Machine-learning estimates, not calculations

Calculations on a film of tetragonal MoO2(001) on Cu3Au(100) with ML-estimated r2SCAN+rVV10 yield an ideal work of separation (W_sep) of 1.81 J/m².

Calculations on Fm-3m Rh(111) on Pm-3m VTc(111) with ML-estimated r2SCAN+rVV10 yield an ideal work of separation (W_sep) of 5.38 J/m².

With ML-estimated r2SCAN+rVV10, we obtain for a film of LaP(100) on UO3(100) an ideal work of separation (W_sep) of 1.51 J/m².

Calculations on F-43m CdTe(110) on Pnma Bi2S3(100) with ML-estimated r2SCAN+rVV10 yield an ideal work of separation (W_sep) of 0.24 J/m².

With ML-estimated r2SCAN+rVV10, we obtain for a film of NbB(001) on WC(10-11) an ideal work of separation (W_sep) of 4.39 J/m².

With ML-estimated r2SCAN+rVV10, we obtain for a film of Sm(0001) on Nb6C5(110) an ideal work of separation (W_sep) of 3.4 J/m².

Calculations on a film of BaZnF4(010) on AlInAs2(100) [zincblende (110)] with ML-estimated r2SCAN+rVV10 yield an ideal work of separation (W_sep) of 0.94 J/m².

Calculations on Fm-3m ScB12(110) on Fm-3m Pt(111) with ML-estimated r2SCAN+rVV10 yield an ideal work of separation (W_sep) of 4.59 J/m².

Calculations on a film of Ge(100) on CuInSe2(110) with ML-estimated r2SCAN+rVV10 yield an ideal work of separation (W_sep) of 0.94 J/m².

With ML-estimated r2SCAN+rVV10, we obtain for an Al3Sc(111) coating on graphite-structured C(0001) (remark: this method failed its lab check) a separation work of 0.29 J/m².

Calculations on a film of In4Se3(010) on GaSb(100) with ML-estimated r2SCAN+rVV10 yield an ideal work of separation (W_sep) of 0.33 J/m².

With ML-estimated r2SCAN+rVV10, we obtain for Cmce Ga(111) on Fm-3m Pt(111) an ideal work of separation (W_sep) of 3.75 J/m².

Calculations on a film of bcc W(100) on AlN(10-10) with ML-estimated r2SCAN+rVV10 (remark: this method failed a lab check: work of separation) yield an ideal work of separation (W_sep) of 3.2 J/m².

With ML-estimated r2SCAN+rVV10, we obtain for a film of PtSn(10-10) on FeNi3(110) an ideal work of separation (W_sep) of 2.83 J/m².

With ML-estimated r2SCAN+rVV10, we obtain for P-3m1 PtS2(0001) on P-3m1 MgBe2N2(0001) an ideal work of separation (W_sep) of 0.38 J/m².

With ML-estimated r2SCAN+rVV10, we obtain for a film of CoAl(100) on Pt2Si3(0001) an ideal work of separation (W_sep) of 5.07 J/m².